Surrogate-model predictions

P4/mmm FePt(001) on P-62m TaN(10-11)
functional: estimated r²SCAN+rVV10
interface separation energy: 3.9 J m⁻²

hexagonal BaAg5(0001) grown on cubic CeO2(111)
functional: estimated r²SCAN+rVV10
remark: this method failed a lab check: work of separation
interface separation energy: 1.21 J m⁻²

cubic BaMoO3(110) grown on cubic GeTe(111)
functional: estimated r²SCAN+rVV10
remark: this method failed a lab check: work of separation
interface separation energy: 0.66 J m⁻²

B1 NdTe(100) grown on matlockite-type PbBrF(001)
functional: estimated r²SCAN+rVV10
remark: this method failed a lab check: work of separation
interface separation energy: 0.41 J m⁻²

rhombohedral Bi2Se3(0001) grown on rhombohedral RbLaO2(0001)
functional: estimated r²SCAN+rVV10
interface separation energy: 0.33 J m⁻²

cubic ThN(100) grown on hexagonal Tc(10-11)
functional: estimated r²SCAN+rVV10
interface separation energy: 3.33 J m⁻²

tetragonal CuAu(001) grown on cubic ScPt3(100)
functional: estimated r²SCAN+rVV10
interface separation energy: 4.64 J m⁻²

hexagonal Ho(0001) grown on tetragonal V3B2(100)
functional: estimated r²SCAN+rVV10
interface separation energy: 3.89 J m⁻²

monoclinic Hf2Te(001) grown on hexagonal MnAs(10-10)
functional: estimated r²SCAN+rVV10
interface separation energy: 1.06 J m⁻²

orthorhombic PdSi(011) grown on orthorhombic Y3GaO6(110)
functional: estimated r²SCAN+rVV10
remark: this method failed a lab check: work of separation
interface separation energy: 1.63 J m⁻²

TiSi2(111) [Fddd] grown on face-centered cubic Pt(111)
functional: estimated r²SCAN+rVV10
interface separation energy: 4.37 J m⁻²

cubic V3Sb(100) grown on cubic AlP(100)
functional: estimated r²SCAN+rVV10
remark: this method failed a lab check: work of separation
interface separation energy: 2.96 J m⁻²

P63/mmc SrAgP(10-14) on Cmcm NaAlF4(010)
functional: estimated r²SCAN+rVV10
interface separation energy: 0.39 J m⁻²

cubic YP(100) grown on hexagonal Ti(0001)
functional: estimated r²SCAN+rVV10
interface separation energy: 2.5 J m⁻²

Pd(111) on a TiAl-terminated Ti3AlC(111) (antiperovskite structure) substrate
functional: estimated r²SCAN+rVV10
remark: this method has passed no lab check, and failed one on pairs that react
work of interfacial separation per unit area: 5.27 J m⁻²

F-43m NiMnSb(111) on Pbcm PbO(100)
functional: estimated r²SCAN+rVV10
remark: this method failed a lab check: work of separation
interface separation energy: 1.03 J m⁻²

FeSi-type PdGa(100) grown on body-centered cubic Na(100)
functional: estimated r²SCAN+rVV10
interface separation energy: 1.29 J m⁻²

Sc(0001) on a ScB2(10−11) (aluminium diboride structure) substrate
functional: estimated r²SCAN+rVV10
remark: this method has passed no lab check, and failed one on pairs that react
work of interfacial separation per unit area: 3.09 J m⁻²

B1 LaBi(100) grown on cubic Mo3Si(110)
functional: estimated r²SCAN+rVV10
interface separation energy: 2.19 J m⁻²

orthorhombic SrSn(010) grown on SiO2(101) [I-42d]
functional: estimated r²SCAN+rVV10
remark: this method failed a lab check: work of separation
interface separation energy: 1.94 J m⁻²

hexagonal LaBr3(10-10) grown on trigonal AgScSe2(10-12)
functional: estimated r²SCAN+rVV10
interface separation energy: 0.5 J m⁻²

hexagonal Pm(0001) grown on tetragonal Mo2B(101)
functional: estimated r²SCAN+rVV10
interface separation energy: 3.44 J m⁻²

C49 ZrSi2(021) grown on orthorhombic IrGe(101)
functional: estimated r²SCAN+rVV10
interface separation energy: 3.34 J m⁻²

TaN(10-10) [P-62m] grown on hexagonal MgB2(10-11)
functional: estimated r²SCAN+rVV10
interface separation energy: 3.11 J m⁻²

tetragonal Nb3B2(110) grown on FeB-type ZrGe(110)
functional: estimated r²SCAN+rVV10
interface separation energy: 3.31 J m⁻²

tetragonal Sn(101) grown on cubic CoGa(110)
functional: estimated r²SCAN+rVV10
interface separation energy: 1.96 J m⁻²

orthorhombic Ni2Si(100) grown on t-HfO2(001)
functional: estimated r²SCAN+rVV10
remark: this method failed a lab check: work of separation
interface separation energy: 1.62 J m⁻²

α-GaGeTe(0001) grown on rhombohedral Al2O3(0001)
functional: estimated r²SCAN+rVV10
interface separation energy: 0.38 J m⁻²

cubic YZn(100) grown on body-centered cubic W(100)
functional: estimated r²SCAN+rVV10
interface separation energy: 4.04 J m⁻²

NaCl-type TbAs(100) grown on cubic TmMg(100)
functional: estimated r²SCAN+rVV10
interface separation energy: 2.2 J m⁻²

orthorhombic RuB2(001) grown on tetragonal VNi3(101)
functional: estimated r²SCAN+rVV10
interface separation energy: 4.96 J m⁻²

cubic InP(100) grown on tetragonal AgGaS2(101)
functional: estimated r²SCAN+rVV10
interface separation energy: 0.9 J m⁻²